According to ML-r²SCAN, Mg2Cu2Al (Immm) has a formation enthalpy of -0.1 eV/atom.

According to ML-r2SCAN+rVV10, amorphous Al68Hf19Sr13 oxynitride with 46% N (remark: a learned potential made the glass) has a volumetric mass density of 4.8 g/cc.

According to ML-r²SCAN, a (10-1)-oriented surface of Sr2AmTaO6 (P21/c, No. 14) (from the bulk band edges) has an ionization energy of 4.0 eV.

At the ML-HSE level, amorphous Sb24Si12Se64 (remark: a learned potential made the glass) shows an estimated electronic gap not counting tail states of 2.2 eV.